Rough figures, taken from calculations and perturbed at random.

If approximate DFT-HSE06 is used for interstitial Ag diffusion in Al2O3 (C2/m, θ-phase, +1 charge state) (remark: The lowest form's or the saddle's largest moves, in the smaller cell and then in HSE06, add up to over 0.8 Å, so HSE06's value is less sure), the resulting barrier to migration in the [0 1 0] direction is 0.1 eV.
For a pair made of S substituting for O and Mg substituting for Zn in B4 ZnO, the E_b (energy released on pairing) for neutral defects expected from approximate DFT-HSE06 is about -0.46 eV.
The table lists the approximate r2SCAN (VASP, relaxed) E_seg relative to the bulk for the In-for-Si substitution in layer 2 of a-Hf0.50Si0.50/Si interface sample 3 (site 4, NN: 2 Hf + 4 Si) as -1.43 eV.
In the approximate r2SCAN+rVV10 with HSE06 band edges description of a HfO2 (001) [P42/nmc]/PdS2 (001) [Pbca] stack, the conduction band offset E_c(HfO2) − E_c(PdS2) is 1.5 eV.
In this work, the 3D migration energy barrier E_m for interstitial K diffusion in ordered Si0.5Ge0.5 (F-43m, ordered zinc-blende, +1 charge state) at the approximate DFT-HSE06 level is 1.65 eV.
For the energy of vacancy formation of the Mn–vacancy pair moving on the Ru sublattice in Ru (P63/mmc, hcp), approximate DFT-r2SCAN yields 2.45 eV.
